Read every value below as a machine-learned estimate of what the stated method would give, not as a calculation or measurement. Some random noise has been added.

The short answer is that the ML-estimated DFT-r2SCAN work of separation (relaxed, with the impurity staying on whichever surface gives the lower energy) for a layer of Fe(110) on a substrate of Pd-terminated PdCoO₂(0001) with manganese at 13.1 atoms per nm² sandwiched between them (remark: not checked against measurements) is 4.74 J/m2.
Applied to tin substituting for silicon adjacent to a silicon vacancy defect in zinc-blende SiGe (an ordered alloy), ML-estimated DFT-HSE06 gives the binding energy (positive if they attract) (between neutral defects) as 0.63 eV.
For the Ru–Cr complex (Ru_i–Cr_Ge) in Ge, we find the ML-estimated DFT-HSE06 pair binding energy for neutral defects (positive means attraction) to be 2.0 eV.
Turning to Pt₃Ga on Si(100) with magnesium at a site normally held by Si at the interface (remark: an idealized interface), the ML-estimated DFT-r2SCAN segregation energy (final minus initial energy as the dopant leaves the semiconductor interior for the best interface site) amounts to -3.71 eV.
Applied to an interstitial chlorine atom added to a monovacancy with one S substituted in its first shell in diamond cubic Si, ML-estimated DFT-HSE06 gives the capture energy (drop in energy on adding one neutral interstitial to the neutral cluster) as about 4.2 eV.
With ML-estimated DFT-HSE06, the binding energy of the complex (neutral defects, energy released on pairing) for Ca on Si's site next to interstitial Sc in diamond cubic Si (Fd-3m) is 2.8 eV.
ML-estimated DFT-HSE06 predicts the E_bind (energy released on pairing) for neutral pair from neutral constituents for a nearest-neighbor Wᵢ–Pdᵢ pair in Si-I to be 1.1 eV.
